Task: estimate the ML-r2SCAN+rVV10 with HSE06 band edges result for N on Te's site in Cs2ZnTeSe [Cc] (in the growth that favours it most) (remark: further charges may be stable).
Answer: defect formation energy E^f for a mid-gap Fermi level 3.3 eV

Q: What does ML-r2SCAN+rVV10 give for Cs2AgScI6 [Fm-3m]?
A: The electron band mass is 2.0 m0.